These calculated values have been blurred a little, so none is exact.

The approximate HSE06 result for the binding energy (positive if they attract) (between neutral defects) of a Si–In defect pair (Si(Ga)–In(Ga)) in hexagonal GaN is -0.4 eV.
Approximate HSE06 predicts the binding energy (positive if they attract) (between neutral defects) for an Y–Li defect pair (Y(Al)–Li(Al)) in wurtzite AlN (P6₃mc) to be about -0.43 eV.
According to approximate HSE06, the binding energy (positive if they attract) (between neutral defects) for a S–N defect pair (S(P)–N(P)) in zinc-blende GaP equals 0.5 eV.
We report the approximate HSE06 binding energy (positive if they attract) (between neutral defects) for Ca on Hf's site next to Ta on Hf's site in monoclinic HfO2 (P21/c) (remark: the host may rearrange around Ca_Hf(0)) as about 3.04 eV.
At the approximate HSE06 level, the binding energy (positive if they attract) (between neutral defects) for a N–La defect pair (N(O)–La(Hf)) in ferroelectric orthorhombic HfO₂ is 1.80 eV.
The approximate HSE06 number for the binding energy (positive if they attract) (between neutral defects) of F on O's site next to a vacancy of Be in wurtzite BeO (P63mc) is 8.3 eV.
Property: binding energy (positive if they attract) (between neutral defects); system: a Si–Ge defect pair (Si(Ga)–Ge(Ga)) in wurtzite GaN (P6₃mc); approximate HSE06 value: -1.20 eV.
The binding energy (positive if they attract) (between neutral defects) for a H–Ti defect pair (Hᵢ–Ti(Si)) in β-Si₃N₄, according to approximate HSE06, is about 1.3 eV.
Our approximate HSE06 estimate of the binding energy (positive if they attract) (between neutral defects) for an In–C defect pair (In(Hf)–C(O)) in monoclinic HfO₂ is 2.70 eV.
Going by approximate HSE06, the binding energy (positive if they attract) (between neutral defects) for B on Si's site next to Zr on Si's site in α-quartz SiO2 (P3221) should be about 0.6 eV.
Approximate HSE06 binding energy (positive if they attract) (between neutral defects) for Ge on Ga's site next to Si on Ga's site in wurtzite GaN (P63mc): about -0.47 eV.
For a system consisting of a P–P defect pair (P(Si)–P(Si)) in hafnon (HfSiO₄), the approximate HSE06 binding energy (positive if they attract) (between neutral defects) is about 2.44 eV.
The approximate HSE06 functional places the binding energy (positive if they attract) (between neutral defects) for a H–Si defect pair (Hᵢ–Si(Ge)) in alpha-quartz GeO₂ (P3₁21) at 0.00 eV.
As for a vacancy–Al defect pair (V(Zn)–Al(Zn)) in zinc-blende ZnSe, the binding energy (positive if they attract) (between neutral defects) with approximate HSE06 comes out at 2.3 eV.
Here the binding energy (positive if they attract) (between neutral defects) for N on O's site next to Sr on La's site in hexagonal La2O3 (P-3m1) (remark: the host may rearrange around N_O–Sr_La(0)) is given by approximate HSE06 as about 1.2 eV.
